Output of a DFT surrogate for materials that may not exist (not calculations)

- Mg4CdSe7S2 (I-4m2), Ni replacing Mg (NiMg): ML-r2SCAN with HSE06 band edges (remark: further charges may be stable) (-1/0) charge transition level above the VBM 1.60 eV
- Li2Y2Ge3(103) (Cmcm): ML-r2SCAN meta-GGA specific surface energy 1.03 J/m2
- cubic Cu(111)/orthorhombic AlGaN2(100) [wurtzite (11-20)] Schottky contact: ML-r2SCAN+rVV10 with HSE06 band edges (remark: this method failed a lab check) barrier height ΦBn 2.08 eV
- Mg2Cd5Se7 (Cc): ML-r2SCAN meta-GGA direction-averaged phonon thermal conductivity of the isotopically pure crystal at 300 K from the Boltzmann transport equation with r2SCAN 3.7 W/(m K)
- interface of In0.375Ga0.625P0.5Sb0.5 with In0.875Al0.125As0.1875P0.8125, strained to InP (001): ML-HSE06 with spin–orbit coupling (remark: this method failed a lab check) ΔEv (In0.375Ga0.625P0.5Sb0.5 relative to In0.875Al0.125As0.1875P0.8125) 0.70 eV
- Ba2Ga6O11 (Pnnm): ML-r2SCAN meta-GGA predicted energy gap 3.52 eV
- Pd3As (Pmmn): ML-r2SCAN meta-GGA predicted energy gap 0.00 eV
- amorphous SiO2/HfO2 with a mixed-oxide dipole layer (50% Ba, 50% Li): ML-r2SCAN meta-GGA (remark: a learned potential made the glass; this method failed a lab check; the HfO2 is largely crystalline) ΔVt -1.199 V